Learned estimates of DFT results for possibly hypothetical materials (not calculations)

We ran ML-r2SCAN+rVV10 and HSE06 on Cu(YF4)2 [C2/m, #12] and found that its high-frequency relative permittivity is 2.31. We ran ML-DFT-r2SCAN on AgAlTeSe [P4122] and found that its high-frequency dielectric constant ε_∞ (r2SCAN) is 6.95. We ran ML-DFT-HSE06 on Sr10V6O25 [P-6] and found that its high-frequency relative permittivity is 3.19. When NbO(AsO4) [P4/nmm, #129] is calculated with ML-DFT-HSE06, the high-frequency relative permittivity is 3.64. When PdBaF6 [R-3, #148] is calculated with ML-DFT-HSE06, the high-frequency relative permittivity is 2.72. When NaCaZnScSi4O12 [C2, #5] is calculated with ML-DFT-HSE06, the high-frequency relative permittivity is 2.82. We ran ML-r2SCAN+U and HSE06 on Na2Mn3F8 [R-3m, #166] and found that its high-frequency relative permittivity is 2.01. When Cu4TiSe4 [I-42m, #121] is calculated with ML-DFT-HSE06, the high-frequency relative permittivity is 8.1. When CaMg5Se6 [C2/m, #12] is calculated with ML-DFT-r2SCAN, the high-frequency dielectric constant ε_∞ (r2SCAN) is 5.76. We ran ML-DFT-r2SCAN on Al4AsN3 [Amm2, #38] and found that its high-frequency dielectric constant ε_∞ (r2SCAN) is 5.60. When Al3AsS3 [Pmm2, #25] is calculated with ML-DFT-HSE06, the high-frequency relative permittivity is 5.22. We ran ML-DFT-r2SCAN on MgCl2 [P-3m1, #164] and found that its high-frequency dielectric constant ε_∞ (r2SCAN) is 2.74.